Formula, Space group, Method, Lowest plasmon energy [eV]
rhombohedral Sc4RuPtAu, R-3m, ML-r2SCAN, 12.2
YNbSi, Pm, ML-r2SCAN, 16.5
tetragonal Lu4CrInS4, I4/m, ML-r2SCAN, 17.2
monoclinic AlRe4O12, P2_1/c, ML-r2SCAN, 3.8
tetragonal Cu2AuAsSe4, I-42m, ML-r2SCAN, 17.0
monoclinic Y8Ga3As2S3, P2_1/m, ML-r2SCAN, 15.4
hexagonal Ti4AuGeC2, P-6m2, ML-r2SCAN, 14.9
tetragonal Ta3Ga, P4/mmm, ML-r2SCAN, 20.8